ML-HSE06+D3 gives CsCdInN2 [P42/mmc] an estimated band gap of 0.9 eV.
ML-r2SCAN gives the tin–silicon anti-site defect pair in tetragonal ZrCo<sub>2</sub>SiNi<sub>6</sub>Sn [No. 115] (charge: 0) an antisite pair formation energy (nearby sites) of -0.1 eV.
ML-r2SCAN+rVV10 with HSE06 band edges predicts that a Ca<sub>4</sub>P<sub>2</sub>O(001) (I4/mmm)/PbI<sub>2</sub>(0001) (P6<sub>3</sub>mc) [4H polytype] junction has a valence band offset of Ca<sub>4</sub>P<sub>2</sub>O with respect to PbI<sub>2</sub> of 2.1 eV.
ML-r2SCAN gives HfCrSi [Pnma] (remark: without LO-TO splitting) a highest optical phonon frequency at Γ of 390 cm-1.
ML-r2SCAN predicts that Li2PtH2F8 [C2/m] has an electronic contribution to the dielectric constant from r2SCAN of 2.3.
ML-HSE06 gives orthorhombic Ba2ThS4 [Pbam] a clamped-ion dielectric permittivity ε(∞) of 4.7.
ML-r2SCAN predicts that Hf15VO32 [Im-3m] has a clamped-ion dielectric permittivity ε(∞) of 5.0.
ML-r2SCAN+rVV10 predicts that two-layer TaNi<sub>2</sub>O<sub>2</sub> (remark: this method failed a lab check) has an ideal work of separation of 0.42 J/m^2.
ML-r2SCAN+rVV10 with HSE06 band edges predicts that Cu3Au(111) on Si2N2O(110) (sinoite structure) has an electron Schottky barrier of 4.3 eV.
ML-r2SCAN predicts that hexagonal Ga<sub>2</sub>In<sub>2</sub>Zn<sub>3</sub>Al<sub>3</sub>Dy<sub>3</sub> [No. 186] has a shear modulus of 56 GPa.
ML-r2SCAN+rVV10 gives a neutral Hg vacancy in CdHgSe2 [P-4m2] (Hg-rich) a formation energy E<sub>f</sub> of 2.1 eV.
an ML model of a dielectric-dependent hybrid + SOC gives β-(Al<sub>x</sub>Ga<sub>1−x</sub>)<sub>2</sub>O<sub>3</sub> (x = 0.625)/β-(In<sub>x</sub>Ga<sub>1−x</sub>)<sub>2</sub>O<sub>3</sub> (x = 0.125), pseudomorphic on β-Al<sub>0.25</sub>Ga<sub>1.75</sub>O<sub>3</sub>(010) (remark: this method failed a lab check) a conduction band offset of β-In<sub>0.25</sub>Ga<sub>1.75</sub>O<sub>3</sub> with respect to β-Al<sub>1.25</sub>Ga<sub>0.75</sub>O<sub>3</sub> of -1.6 eV.
ML-RPBE gives the monoclinic In<sub>9</sub>Ti<sub>5</sub>Ge<sub>6</sub> (001) surface [No. 4] an E<sub>ads</sub>(O) from RPBE of 0.1 eV.
ML-r2SCAN gives amorphous Hf84Lu16 oxynitride with 44% N (remark: a learned potential made the glass) a low-frequency dielectric constant of 23.
ML-r2SCAN gives a Co<sub>3</sub>Hf gate electrode on amorphous HfO<sub>2</sub> (remark: a learned potential made the glass; this method failed a lab check) an effective work function (EWF) of 3.9 eV.
ML-HSE06 gives rhombohedral HfCe<sub>3</sub>Sr<sub>4</sub>O<sub>12</sub> [No. 167] an estimated band gap of 4.3 eV.
ML-r2SCAN predicts that ScMo2C3 [P63/mmc] has an incompressibility of 292 GPa.
ML-HSE06 gives an Y-site vacancy in monoclinic yttrium niobate [No. 13] (remark: further charges may be stable) a (0/1−) level relative to the valence band maximum of 1.4 eV.
an ML model of a dielectric-dependent hybrid + SOC gives the BiAlxLu1−xO3 (x = 0.75)/barium zirconate heterojunction, pseudomorphic on KTa0.75Sb0.25O3(001) (remark: this method failed a lab check) a conduction band offset of BaZrO<sub>3</sub> with respect to BiAl<sub>0.75</sub>Lu<sub>0.25</sub>O<sub>3</sub> of 1.4 eV.
ML-r2SCAN predicts that tetragonal ordered Mg<sub>0.5</sub>Zn<sub>0.5</sub>S [No. 92] has an electronic contribution to the dielectric constant from r2SCAN of 4.4.
ML-r2SCAN predicts that rhombohedral Sn<sub>3</sub>Co<sub>2</sub>S<sub>3</sub> [No. 148] has an electron effective mass m* of 1.9 m_e.
an ML model of a dielectric-dependent hybrid + SOC gives the BiAlxSc1−xO3 (x = 0.75)/calcium metagermanate heterojunction, pseudomorphic on NdScO3(001) (remark: this method failed a lab check) a conduction band offset of CaGeO<sub>3</sub> with respect to BiAl<sub>0.75</sub>Sc<sub>0.25</sub>O<sub>3</sub> of -0.5 eV.
ML-HSE06 gives tetragonal Al<sub>2</sub>AgAsSe<sub>2</sub> [No. 119] a clamped-ion dielectric permittivity ε(∞) of 6.4.
ML-r2SCAN predicts that Ac3IrO6 [R-3] has an isotopically pure average lattice thermal conductivity at 300 K (r2SCAN, BTE) of 4 W m⁻¹ K⁻¹.